Machine-learning estimates, not calculations

According to estimated HSE06, B on Hf's site next to W on Zr's site in HfZrO4 [Pc] (an ordered alloy) (remark: shallow levels aren't counted) has a transition level below conduction band (-4/-5) of 0.2 eV.
At the surrogate HSE06 level, the (N$_{\mathrm{i}}$ + Y$_{\mathrm{In}}$) complex in zinc-blende indium monophosphide [F$\bar{4}$3m] (remark: shallow levels aren't counted) shows a transition level below conduction band (0/-1) of 0.46 eV.
According to surrogate HSE06, the (O$_{\mathrm{i}}$ + Mg$_{\mathrm{Al}}$) complex in 2H-aluminium nitride (remark: shallow levels aren't counted) has a transition level below conduction band (-1/-3) of 1.91 eV.